Machine-learned estimates follow: all values approximate what the named method would give, and none is a calculation or measurement. Some random noise has been added.

At the surrogate r2SCAN+rVV10 level, the relaxed separation work (lower of the values for leaving the impurity on the film or on the substrate) for the Sn(100)/YF3(001) (β-YF3 structure) junction incorporating 10.3 atoms/nm² of H (remark: this method failed a lab check: a work of adhesion's change between two substrates) is 0.5 J/m2.
For the Cl_i defect paired with the vanadium-on-Sn substitution at nearest-neighbour distance in SnO2 (P42/mnm) (remark: all defects neutral), the surrogate HSE06 defect-defect binding energy is about 2.6 eV.
The relaxed interfacial work of separation for Mg(0001) on LaB6(111) (calcium hexaboride structure) with F at a coverage of 1.15 ML trapped beneath the film (remark: this method has passed no lab check, and failed one on pairs that react), according to surrogate r2SCAN+rVV10, is about 0.7 J/m2.
Surrogate r2SCAN puts the relaxed separation energy per unit area for rock salt-type ZrN(001) coated with Ta(110), with 9.5 atoms of N per square nanometre at the boundary (remark: not checked against measurements) at 1.89 J/m2.
Next is CoAl(110) deposited over a sheet density of 1.3e15 S atoms per cm² on B-ended ScB2(0001) (aluminium diboride structure) (remark: not checked against measurements), where surrogate r2SCAN puts the interfacial work of separation (both surfaces relaxed, impurity retained by the one that binds it more strongly) at 0.9 J/m².
For a system consisting of the nearest-neighbour pair of the Cu interstitial and interstitial C in SiGe, ordered as zinc blende (the real alloy is random), the surrogate HSE06 complex binding energy (sum of the two neutral formation energies minus that of the neutral pair) is 1.83 eV.
Next is the Ta_i defect at the interface between Ni3Sb and Si(001) (remark: an idealized interface), where surrogate r2SCAN puts the segregation energy (negative when the best interface site is more stable than a site inside the semiconductor) at -2.0 eV.
The surrogate HSE06 prediction for the binding energy (drop in energy from two distant neutral defects to one neutral pair) of the 1NN complex of an extra N atom between lattice sites with Hf at an interstitial site in silicon is 2.32 eV.
Note on a single Zn interstitial where YIn3 (relaxed from COD 1539399) meets Si(110) (remark: an idealized interface): segregation energy with surrogate r2SCAN is -2.5 eV.
Surrogate r2SCAN puts the relaxed adhesion energy (work per area to split the interface, minimized over which surface keeps the impurity) for an overlayer of Ta(110) on δ-MoN-type MoN(10-10) with 7.8 atoms of O per square nanometre at the buried interface (remark: not checked against measurements) at about 1.4 J/m².
Here the pairing energy (isolated neutral defects minus neutral pair, positive if bound) for one Ru atom in place of a host Ge atom in the first coordination shell of the Se-on-Ge substitution in SiGe, ordered as zinc blende (the real alloy is random) is given by surrogate HSE06 as 1.93 eV.
Evaluating the neutral-pair binding energy (positive when the pair is more stable than its separate neutral parts) for one Ti atom in place of a host Si atom and one Al atom in an interstitial position in adjacent positions in the SiC (P63mc) lattice with surrogate HSE06 gives 1.5 eV.
For reference, the surrogate HSE06 association energy (energy released on pairing, with all species neutral) for the nearest-neighbour pair of a vacancy on the S sublattice and Br occupying one S site in zinc-blende ZnS is about 1.1 eV.
Applied to the vacancy-dopant cluster Be4V in Ge (Fd-3m) with the N interstitial attached, surrogate HSE06 gives the interstitial trapping energy (energy before capture minus energy after, neutral charge states throughout) as about 4.97 eV.
